This document contains no calculations or measurements, only machine-learned estimates of what each named method would give. Some random noise has been added.

If estimated HSE06 is used for α-Al2O3 with Te occupying one O site sitting right next to an interstitial Fe atom, the resulting complex binding energy (sum of the two neutral formation energies minus that of the neutral pair) is about -0.36 eV.
Using estimated HSE06, we find that the neutral-pair binding energy for a pair of adjacent defects in fluorite CaF2 comprising a single As atom replacing F and one Hf atom in an interstitial position is 6.7 eV.
Our estimated HSE06 estimate of the binding energy (drop in energy from two distant neutral defects to one neutral pair) for interstitial Ta immediately neighbouring one Al atom in place of a host Zn atom in ZnO (P63mc) is about -0.54 eV.
For the association energy (energy released on pairing, with all species neutral) of the Br-on-O substitution and the Ni-on-Ti substitution in adjacent positions in the anatase TiO2 lattice, estimated HSE06 yields 4.2 eV.
Using estimated HSE06, we find that the binding energy (neutral pair relative to its separate neutral parts, positive if bound) for Br at a site normally held by O paired with H at an interstitial site at nearest-neighbour distance in LaAlO3 is -0.12 eV.
Here the neutral binding energy (referenced to the two isolated neutral defects, positive if pairing is favoured) for Sb on the O sublattice and Pd substituting for Al on neighbouring sites in θ-Al2O3 is given by estimated HSE06 as about 1.48 eV.
This section concerns the Cl-on-S substitution as a nearest neighbour of substitutional Cl on the S site in monolayer WS2, whose neutral binding energy (referenced to the two isolated neutral defects, positive if pairing is favoured) in estimated HSE06 is 1.1 eV.
Here the neutral complex binding energy for α-quartz SiO2 with one C atom in an interstitial position sitting right next to the vanadium-on-Si substitution is given by estimated HSE06 as 4.09 eV.
The estimated HSE06 prediction for the pair binding energy of Nb on the N sublattice and the Co_i defect in adjacent positions in the Si2N2O lattice (remark: all defects neutral) is 1.1 eV.
